A fitted model's guesses for real and hypothetical materials

| crystal | functional | remark | result |
|---|---|---|---|
| Hg0.6875Zn0.1875Cd0.125S0.0625Te0.9375/Cd0.375Hg0.625Te interface on a (001) CdTe substrate | ML-HSE06 + SOC | this method failed a lab check | valence band lineup (Hg0.6875Zn0.1875Cd0.125S0.0625Te0.9375 measured from Hg0.625Cd0.375Te) 0.0 eV |
| Al0.9375Ga0.0625As0.125Sb0.875/In0.875Ga0.125As on GaSb(110) | ML-HSE06 + SOC | this method failed a lab check | valence band lineup (Al0.9375Ga0.0625As0.125Sb0.875 measured from In0.875Ga0.125As) 0.1 eV |
| In0.5Al0.125Ga0.375As/GaSb0.75As0.25 interface on a (110) GaSb substrate | ML-HSE06 + SOC | this method failed a lab check | valence band lineup (In0.5Al0.125Ga0.375As measured from GaAs0.25Sb0.75) -0.5 eV |
| In0.625Al0.0625Ga0.3125P/Hg0.4375Cd0.4375Mg0.125S0.6875Se0.125Te0.1875 interface on a (001) InP substrate | ML-HSE06 + SOC | this method failed a lab check | valence band lineup (In0.625Al0.0625Ga0.3125P measured from Hg0.4375Cd0.4375Mg0.125S0.6875Se0.125Te0.1875) 0.2 eV |
| Ga0.6875Al0.3125P/In0.6875Al0.1875Ga0.125As interface on a (001) InP substrate | ML-HSE06 + SOC | this method failed a lab check | valence band lineup (Al0.3125Ga0.6875P measured from In0.6875Al0.1875Ga0.125As) -0.2 eV |
| In0.375Ga0.625As0.8125P0.1875/Al0.375In0.625As interface on a (001) InP substrate | ML-HSE06 + SOC | this method failed a lab check | valence band lineup (In0.375Ga0.625As0.8125P0.1875 measured from In0.625Al0.375As) 0.2 eV |
| Si0.8125Ge0.0625Sn0.125/Ge0.6875Si0.3125 interface on a (110) Si substrate | ML-HSE06 + SOC | this method failed a lab check | valence band lineup (Si0.8125Ge0.0625Sn0.125 measured from Si0.3125Ge0.6875) -0.2 eV |
| Al0.0625Ga0.9375As0.5Sb0.5/MgTe0.5625S0.4375 interface on a (001) In0.25Al0.75Sb substrate | ML-HSE06 + SOC | this method failed a lab check | valence band lineup (Al0.0625Ga0.9375As0.5Sb0.5 measured from MgS0.4375Te0.5625) 1.4 eV |
| In0.5Al0.5As0.3125P0.6875/Ga0.6875In0.3125P interface on a (110) MgS0.9375Te0.0625 substrate | ML-HSE06 + SOC | this method failed a lab check | valence band lineup (In0.5Al0.5As0.3125P0.6875 measured from In0.3125Ga0.6875P) -0.1 eV |
| In0.5Ga0.5As/InAs0.6875P0.3125 on InAs(001) | ML-HSE06 + SOC | this method failed a lab check | valence band lineup (In0.5Ga0.5As measured from InAs0.6875P0.3125) 0.2 eV |
| Ga0.375In0.625As/Ga0.25Al0.75Sb interface on a (001) Al0.75Ga0.25Sb substrate | ML-HSE06 + SOC | this method failed a lab check | valence band lineup (In0.625Ga0.375As measured from Al0.75Ga0.25Sb) -0.1 eV |
| Ge/Si0.75Ge0.125Sn0.125 interface on a (001) Si0.875Ge0.125 substrate | ML-HSE06 + SOC | this method failed a lab check | valence band lineup (Ge measured from Si0.75Ge0.125Sn0.125) 0.5 eV |